# Neural-network predictions (not first-principles results)

the Cd₀.₇₅Zn₀.₂₅Se–Cd₀.₅Zn₀.₅Se heterointerface on a (001) GaSb substrate was studied in ML-HSE06 + SOC (remark: this method failed a lab check), where its hole barrier from the first layer into the second equals -0.1 eV. Ge₂La₅Rh (Pbam) was studied in ML-DFT-r2SCAN, where its estimated band gap equals 0.0 eV.